Surrogate-model predictions

formula & method & remark & work of separation [J m-2] \\
\hline
hexagonal Ru (10-10)/tetragonal TaAs (101) interface & surrogate r2SCAN+rVV10 & - & 4.31 \\
cubic SrPd2 (100)/hexagonal Mg (0001) interface & surrogate r2SCAN+rVV10 & - & 2.19 \\
tetragonal AgLaOS (001)/cubic BaO (100) interface & surrogate r2SCAN+rVV10 & - & 1.51 \\
1T'-MoTe2 (001)/orthorhombic SnS (100) interface & surrogate r2SCAN+rVV10 & this method failed a lab check: work of separation & 0.35 \\
Al (001)/YTaO4 (010) & surrogate r2SCAN+rVV10 & this method failed a lab check: a work of adhesion's change between two substrates & 0.67 \\
Bi (0001)/K-terminated KMgF3 (001) & surrogate r2SCAN+rVV10 & this method failed a lab check: a work of adhesion's change between two substrates & 0.18 \\
Pm-3m YMg(110) on Cmcm V2B3(010) & surrogate r2SCAN+rVV10 & - & 3.2 \\
Pnma SrHfO3(010) on F-43m AlAs(100) & surrogate r2SCAN+rVV10 & - & 1.89 \\
hexagonal Ti5Si3 (0001)/rhombohedral PdCoO2 (01-15) interface & surrogate r2SCAN+rVV10 & - & 4.74 \\
P4/mmm CoPt(101) on Pm-3m NdCd(111) & surrogate r2SCAN+rVV10 & - & 3.4 \\
Li (110)/TiSi-terminated Ti5Si3 (0001) & surrogate r2SCAN+rVV10 & this method has passed no lab check, and failed one on pairs that react & 1.79 \\
P63/mmc Lu(10-11) on P-3m1 Ta2C(0001) & surrogate r2SCAN+rVV10 & - & 3.58 \\